| Compound | Space group | Case | Theory | Remark | Result |
|---|---|---|---|---|---|
| HfMnTa6 | P4/mmm, no. 123 | - | ML-DFT (r2SCAN) | - | plasma energy 5.1 eV |
| Rb2Si2Tc2O9 | Cmce, no. 64 | - | ML-hybrid DFT (HSE06) | - | ε∞ 3.5 |
| C9H10N4O2S | P-1 | at 300 K | ML-DFT (r2SCAN) | - | isotopically pure κph 1.5 W/m·K |
| β-AlIn0.25Ga0.75O3/β-Al1.5In0.5O3 on β-Al0.25Ga1.75O3(010) | - | - | an ML model of a dielectric-dependent hybrid + SOC | this method failed a lab check | VBM of β-AlIn0.25Ga0.75O3 relative to β-Al1.5In0.5O3 0.2 eV |